Surrogate-model predictions

Q: What does ML-HSE06 hybrid DFT give for the (Co(i) + Zn(Zr)) complex in monoclinic zirconia (P21/c)?
A: The binding energy E_b for Fermi level at the host's own trapped hole's level (energy released on pairing) is 0.69 eV.

Q: What does ML-predicted HSE06 hybrid DFT give for the (O(i) + Fe(Ga)) complex in wurtzite gallium nitride?
A: The binding energy E_b for (Fe(Ga)–O(i))′′ formed from Fe(Ga)× + O(i)′′ (energy released on pairing) is 0.42 eV.

Task: estimate the surrogate HSE06 hybrid DFT result for a pair made of arsenic-site bromine and an arsenic-on-gallium antisite defect in CuAu-type In₀.₅Ga₀.₅As (atomically ordered alloy).
Answer: binding energy E_b for Fermi energy at the valence band edge (energy released on pairing) -0.15 eV

Task: estimate the ML-estimated HSE06 hybrid DFT result for the (F(i) + Zn(In)) complex in cubic indium phosphide (F-43m).
Answer: binding energy E_b for (Zn(In)–F(i))× formed from Zn(In)′ + F(i)• (energy released on pairing) 0.61 eV

Q: What does ML-estimated HSE06 hybrid DFT give for the (Lu(Ga) + Be(Ga)) complex in β-gallium oxide (C2/m)?
A: The binding energy E_b for neutral pair from neutral constituents (energy released on pairing) is 0.24 eV.

Q: What does ML-HSE06 hybrid DFT give for the (Mg(Zr) + Be(Si)) complex in zirconium silicate (ZrSiO4) (I41/amd)?
A: The binding energy E_b for (Be(Si)–Mg(Zr))′′ formed from Be(Si)× + Mg(Zr)′′ (energy released on pairing) is 0.57 eV.

Task: estimate the ML-predicted HSE06 hybrid DFT result for the (F(i) + C(Al)) complex in zinc-blende aluminum arsenide.
Answer: binding energy E_b for Fermi energy at mid-gap (energy released on pairing) 0.89 eV

Q: What does ML-estimated HSE06 hybrid DFT give for the (Pd(Si) + Bi(Si)) complex in diamond cubic silicon (Fd-3m)?
A: The binding energy E_b for (Bi(Si)–Pd(Si))′ formed from Bi(Si)× + Pd(Si)′ (energy released on pairing) is 0.79 eV.

Q: What does ML-HSE06 hybrid DFT give for Ge on C's site next to Ti on Si's site in 4H-SiC (P63mc)?
A: The binding energy E_b for Fermi energy at mid-gap (energy released on pairing) is 0.27 eV.

Q: What does surrogate HSE06 hybrid DFT give for C on O's site next to a vacancy of Si in alpha-quartz SiO2 (P3221)?
A: The binding energy E_b for (C(O)–V(Si))′ formed from C(O)× + V(Si)′ (energy released on pairing) is 6.52 eV.

Task: estimate the ML-estimated HSE06 hybrid DFT result for Ni on Hf's site next to Sc on Hf's site in monoclinic HfO2 (P21/c).
Answer: binding energy E_b for (Ni(Hf)–Sc(Hf))′ formed from Ni(Hf)× + Sc(Hf)′ (energy released on pairing) 0.18 eV

Q: What does estimated HSE06 hybrid DFT give for a vacancy of C next to interstitial F in C (Fd-3m)?
A: The binding energy E_b for (V(C)–F(i))′′ formed from V(C)′ + F(i)′ (energy released on pairing) is 2.84 eV.

Q: What does ML-estimated HSE06 hybrid DFT give for the (F(i) + Ca(Sn)) complex in tetragonal rutile tin dioxide?
A: The binding energy E_b for (Ca(Sn)–F(i))• formed from Ca(Sn)× + F(i)• (energy released on pairing) is 1.38 eV.

Q: What does ML-HSE06 hybrid DFT give for interstitial Cr next to interstitial Fe in θ-Al2O3 (C2/m)?
A: The binding energy E_b for Fermi energy at the valence band edge (energy released on pairing) is -2.86 eV.

Q: What does estimated HSE06 hybrid DFT give for interstitial vanadium next to interstitial F in 2H-tungsten diselenide?
A: The binding energy E_b for neutral pair from neutral constituents (energy released on pairing) is 1.82 eV.

Q: What does surrogate HSE06 hybrid DFT give for the (V(N) + Y(Si)) complex in beta-silicon nitride (P63/m)?
A: The binding energy E_b for (Y(Si)–V(N))′′′ formed from Y(Si)′ + V(N)′′ (energy released on pairing) is 0.63 eV.